Ga₁₂Mn₃Nb₂W₃ in P3m1
functional: ML-r2SCAN+D4
predicted bandgap energy: 0.00 eV

Pd₈ScTe₂ in Immm
functional: ML-DFT-r2SCAN
predicted bandgap energy: 0.00 eV

O₂₆Si₇Ti₆ in C2
functional: ML-DFT-r2SCAN
predicted bandgap energy: 3.46 eV

Cu₃La₄O₁₂W in P2₁/c
functional: ML-r2SCAN+U
predicted bandgap energy: 1.83 eV

Na₄O₇V₂ in C2/m
functional: ML-DFT-r2SCAN
predicted bandgap energy: 3.78 eV

Ag₂La₅S₂ in Cmcm
functional: ML-DFT-r2SCAN
predicted bandgap energy: 0.00 eV

B₈Ba₃CdO₁₆ in Fd-3m
functional: ML-DFT-r2SCAN
predicted bandgap energy: 4.74 eV

Cd₂InNaS₄ in Pbcn
functional: ML-r2SCAN+rVV10
predicted bandgap energy: 1.89 eV

BiBr₈La₂₂O₃₂Th in P4mm
functional: ML-DFT-r2SCAN
predicted bandgap energy: 1.26 eV

Mo₃N₈Sn₄W in I4₁md
functional: ML-DFT-r2SCAN
predicted bandgap energy: 0.00 eV

BaO₇Te₂ in P2₁2₁2₁
functional: ML-DFT-r2SCAN
predicted bandgap energy: 2.31 eV

Bi₄In₃La₉Mg₈ in P-1
functional: ML-DFT-r2SCAN
predicted bandgap energy: 0.00 eV